This document contains no calculations or measurements, only machine-learned estimates of what each named method would give. Some random noise has been added.

When a layer of Cu(001) on a substrate of TiSi-ended Ti5Si3(10-11) (Mn5Si3 structure) with C at 13.9 atoms per nm² sandwiched between them (remark: this method has passed no lab check, and failed one on pairs that react) is treated with ML-predicted r2SCAN+rVV10, the separation energy per unit area (after relaxation, impurity kept on the side that minimizes the energy) is 2.1 J/m².
The ML-predicted HSE06 data give the neutral complex binding energy for a single Te atom replacing O paired with an extra Hf atom between lattice sites at nearest-neighbour distance in bixbyite In2O3 as -0.30 eV.
For the Se2N2V cluster in germanium, the total binding energy (fully separated minus clustered, neutral charge states throughout) at the ML-predicted HSE06 level of theory is 7.9 eV.
Q: What is the ML-predicted HSE06 total neutral-cluster binding energy for the In2GaV complex in silicon? A: about 4.7 eV.
Method: ML-predicted HSE06; property: complex binding energy (sum of the two neutral formation energies minus that of the neutral pair); structure: SiC (P63mc) containing a vacancy left by a missing C atom and substitutional Y on the Si site as nearest neighbours; value: about 4.39 eV.
The pairing energy (isolated neutral defects minus neutral pair, positive if bound) obtained with ML-predicted HSE06 for the nearest-neighbour configuration of one Pd atom in place of a host Ge atom and Ru on the Si sublattice in SiGe (F-43m) is about 0.27 eV.
The ML-predicted r2SCAN prediction for the dopant segregation energy of an interface between ZrGe and Ge(110) containing In at a site normally held by Ge (remark: an idealized interface) is about -0.6 eV.
For the O monovacancy as a nearest neighbour of one S atom in place of a host O atom in hexagonal La2O3 (remark: all defects neutral), the ML-predicted HSE06 defect-defect binding energy is -0.1 eV.
If you need the neutral-pair binding energy for the Zr vacancy and the Au_Hf substitutional defect in adjacent positions in the HfZrO4 lattice, ML-predicted HSE06 gives 0.6 eV.
According to ML-predicted HSE06, the binding energy (energy released when two neutral defects form a neutral pair) for O at an interstitial site paired with the V_O defect at nearest-neighbour distance in Al2O3 (C2/m) equals 9.30 eV.
